Estimated by a model fitted to DFT

With estimated r²SCAN+rVV10, we obtain for Fm-3m Ir(100) on Fd-3m Ti2C(100) a work of separation of 5.3 J/m². With estimated r²SCAN+rVV10, we obtain for chalcopyrite CuInTe2 (001) on a cubic MgSe2 (110) substrate a work of separation of 0.84 J/m². With estimated r²SCAN+rVV10, we obtain for cubic PtSn2 (110) on a rock-salt MgO (100) substrate (remark: this method failed a lab check: work of separation) a work of separation of 0.43 J/m². Calculations on cubic V3Sn (100) on a hexagonal TaB2 (10-12) substrate with estimated r²SCAN+rVV10 yield a work of separation of 4.06 J/m². With estimated r²SCAN+rVV10, we obtain for orthorhombic Y3Ge4 (001) on a face-centered cubic Ag (111) substrate a work of separation of 1.7 J/m². Calculations on cubic AcH2 (111) on a cubic InAs (110) substrate with estimated r²SCAN+rVV10 (remark: this method failed a lab check: work of separation) yield a work of separation of 1.17 J/m². With estimated r²SCAN+rVV10, we obtain for orthorhombic Y3Ge5 (001) on a cubic ZrRu (110) substrate a work of separation of 2.88 J/m². With estimated r²SCAN+rVV10, we obtain for P-6m2 MoP(0001) on P4/mmm PdHg(110) a work of separation of 3.35 J/m². With estimated r²SCAN+rVV10, we obtain for hexagonal NiAs (10-11) on an orthorhombic Nb2C (100) substrate a work of separation of 3.81 J/m². With estimated r²SCAN+rVV10, we obtain for orthorhombic MoO3 (100) on a monoclinic Ga2Se3 (010) substrate a work of separation of 0.31 J/m². Calculations on Im-3m Ta(111) on Fm-3m Pd(100) with estimated r²SCAN+rVV10 yield a work of separation of 5.35 J/m². Calculations on the Hf (0001)/aluminium diboride-structured MgB2 (10−11) interface with estimated r²SCAN+rVV10 (remark: this method has passed no lab check, and failed one on pairs that react) yield a work of separation of 4.09 J/m². Calculations on cubic LaSe (100) on a cubic PbS (111) substrate with estimated r²SCAN+rVV10 (remark: this method failed a lab check: work of separation) yield a work of separation of 0.68 J/m². With estimated r²SCAN+rVV10, we obtain for Pm-3m VTc(111) on F-43m InP(111)A (remark: this method failed a lab check: work of separation) a work of separation of 3.38 J/m². Calculations on cubic TiW (110) [bcc (110)] on a cubic BP (111)B substrate with estimated r²SCAN+rVV10 (remark: this method failed a lab check: work of separation) yield a work of separation of 3.34 J/m². With estimated r²SCAN+rVV10, we obtain for CaCu5-type ThIr5 (10-10) on a monoclinic Y2Si2O7 (010) substrate (remark: this method failed a lab check: work of separation) a work of separation of 1.73 J/m².